Machine-learning estimates for possibly hypothetical materials (not calculations):

crystal; symmetry; system; functional; remark; ΔH_f (E_F = E_VBM + E_g/2) [eV]
tetragonal HoOI; P4/nmm; substitutional Y on the Ho site, in the growth regime where the defect forms most readily; ML-r²SCAN+rVV10 with HSE06 band edges; further charges may be stable; -0.06
orthorhombic LiB3C3N2; Pnma; substitutional La on the C site, in the growth regime where the defect forms most readily; ML-r²SCAN with HSE06 band edges; further charges may be stable; 6.38